Properties predicted by machine learning for possibly hypothetical materials (not simulated directly).

We ran ML-r2SCAN on a-SiO2/(Li,B)Ox/a-HfO2 (Li:B = 75:25 in the interlayer) (remark: a learned potential made the glass; this method failed a lab check; the HfO2 is largely crystalline) and found that its threshold voltage shift ΔVth is -0.81 V. When a-SiO2/(Sr,Be)Ox/a-HfO2 (Sr:Be = 75:25 in the interlayer) is calculated with ML-r2SCAN (remark: a learned potential made the glass; this method failed a lab check; the HfO2 is largely crystalline), the threshold voltage shift ΔVth is -0.96 V.